Learned estimates of DFT results for real and hypothetical materials.

Calculations on P42/mnm GeO2(101) on P42/nmc HfO2(101) with ML-r2SCAN+rVV10 with HSE06 band edges yield a hole barrier from the film into the substrate of 0.31 eV.

With ML-r2SCAN+rVV10, we obtain for glassy HfAlON (30.9 at.% Hf, 4.2 at.% Al, 58.4 at.% O and 6.5 at.% N) (remark: a learned potential made the glass) a ρ of 9.10 g/cm³.

Calculations on a vacancy on the Ba sublattice (VBa) in orthorhombic Ba$_{3}$SrS$_{4}$ (barium strontium sulfide) in Cmmm, orthorhombic (at the chemical potential limit most favorable to the defect) with ML-r2SCAN with HSE06 band edges (remark: further charges may be stable) yield a defect formation energy with E$_{F}$ halfway between the VBM and CBM of 1.25 eV.

Calculations on orthorhombic RaBiO$_{2}$Br in Cmcm, orthorhombic with ML-r2SCAN, without spin-orbit coupling, over all directions yield an electron effective mass of 0.70 m₀.